# Predictions of a model fitted to DFT for possibly hypothetical materials

[ML-DFT (r2SCAN)] Au3Ba2Cu [Fmmm]: unscreened plasma energy of free electrons = 3.90 eV
[ML-DFT (r2SCAN)] NpSb [P63/mmc]: elastic constant (C11) = 100 GPa
[ML-DFT (r2SCAN)] AlNbO5Sr [C2/c]: predicted least direct gap slope with log volume = -2.58 eV
[ML-DFT (r2SCAN)] AgAlZn4 [C2/m]: least unscreened plasma energy over polarisations = 7.59 eV
[ML-DFT (r2SCAN)] C2CaO6Sr [P321]: electron mass (in the ab plane) = 1.04 m_e
[ML-r2SCAN+U] bismuth nickelate [R-3c]: log moment slope with log volume = 0.39
[ML-hybrid DFT (HSE06)] As6Ba5Mg4O24 [I4122]: predicted least direct gap = 5.25 eV
[ML-DFT (r2SCAN)] AcLi2Mg8Pu [I-4]: net moment = 0.001 μB per atom